Surrogate-model predictions

Task: estimate the estimated r2SCAN+rVV10 result for Fm-3m TbTe(100) on Pm-3m Ca3PN(100) (remark: this method failed a lab check: work of separation).
Answer: work of separation 1 J/m²

Task: estimate the estimated r2SCAN+rVV10 result for Fm-3m Li2Se(110) on P31c Ge3N4(10-10).
Answer: work of separation 1.7 J/m²

Task: estimate the estimated r2SCAN+rVV10 result for a Nb5N6(10-10)/hafnium carbide (100) stack.
Answer: work of separation 2.5 J/m²

Q: What does estimated r2SCAN+rVV10 give for Pbam Ru5Si3(110) on Pnma Sb2Se3(100) (remark: this method failed a lab check: work of separation)?
A: The work of separation is 2.2 J/m².